| crystal | method | remark | work of separation [J/m²] |
|---|---|---|---|
| MgB₄(001)/SiTe₂(101̄0) interface | ML-r2SCAN+rVV10 | this method failed a lab check | 1.66 |
| NiSi(001)/Sr₂Sn(001) interface | ML-r2SCAN+rVV10 | this method failed a lab check | 1.76 |
| Ge(111)/LaCuOSe(101) interface | ML-r2SCAN+rVV10 | this method failed a lab check | 1.09 |
| P-421c Pd4Se(001) on R-3m Sb(0001) | ML-r2SCAN+rVV10 | this method failed a lab check | 2.38 |
| ZrSiS(001)/BP(110) interface | ML-r2SCAN+rVV10 | this method failed a lab check | 0.37 |
| Pd₃B(001)/RbErS₂(0001) interface, lattice match 2 | ML-r2SCAN+rVV10 | this method failed a lab check | 0.47 |
| LaTaO₄(100)/Sc₂O₃(100) interface | ML-r2SCAN+rVV10 | this method failed a lab check | 1.97 |
| SrPd₂(110)/Bi₂TeO₅(100) interface | ML-r2SCAN+rVV10 | this method failed a lab check | 1.46 |
| Cu(100)/BaMg₂Bi₂(0001) interface | ML-r2SCAN+rVV10 | this method failed a lab check | 1.56 |
| TiAl₃(112)/In₂S₃(001) interface | ML-r2SCAN+rVV10 | this method failed a lab check | 1.38 |
| Ta₅N₆(0001)/Mg₄Ta₂O₉(0001) interface | ML-r2SCAN+rVV10 | this method failed a lab check | 2.09 |
| CaF₂(111)/SnTe₂(100) [P4₂/mnm] interface | ML-r2SCAN+rVV10 | this method failed a lab check | 0.19 |
| HfGe₂(001)/K₂Te(111) interface | ML-r2SCAN+rVV10 | this method failed a lab check | 0.43 |
| Pm-3m YZn(100) on Fm-3m ScS(100) | ML-r2SCAN+rVV10 | this method failed a lab check | 1.59 |
| ZrPtGe(100)/MgAl₂O₄(100) interface | ML-r2SCAN+rVV10 | this method failed a lab check | 3.12 |
| P42/mnm SnO2(100) on P-3m1 La2O2S(0001) | ML-r2SCAN+rVV10 | this method failed a lab check | 1.17 |